Learned estimates of DFT results for known or invented materials (not simulated directly):

- largely disordered LuNb deposited on amorphous Al2O3, interfacial oxygen 2 nm⁻²: ML-r2SCAN meta-GGA (remark: a learned potential made the glass; this method failed a lab check) effective work function (EWF) 3.36 eV
- Mg3Hf deposited on amorphous ZrO2: ML-r2SCAN meta-GGA (remark: a learned potential made the glass; this method failed a lab check) effective work function (EWF) 3.52 eV
- largely disordered WHf deposited on amorphous ZrO2: ML-r2SCAN meta-GGA (remark: a learned potential made the glass; this method failed a lab check) effective work function (EWF) 3.64 eV
- crystalline Zr3TiN4 on amorphous ZrO2 with 7 O/nm² between them: ML-r2SCAN meta-GGA (remark: a learned potential made the glass; this method failed a lab check) effective work function (EWF) 4.39 eV
- crystalline Mo3NbC4 on amorphous HfSiO4 with 4.5 O/nm² between them: ML-r2SCAN meta-GGA (remark: a learned potential made the glass; this method failed a lab check) effective work function (EWF) 4.51 eV
- Al3W on amorphous ZrO2: ML-r2SCAN meta-GGA (remark: a learned potential made the glass; this method failed a lab check) effective work function (EWF) 3.68 eV
- crystalline V3Ag deposited on amorphous HfO2, interfacial oxygen 4.5 nm⁻²: ML-r2SCAN meta-GGA (remark: a learned potential made the glass; this method failed a lab check) effective work function (EWF) 3.88 eV
- CdNi deposited on amorphous Al2O3, interfacial oxygen 7 nm⁻²: ML-r2SCAN meta-GGA (remark: a learned potential made the glass; this method failed a lab check) effective work function (EWF) 5.24 eV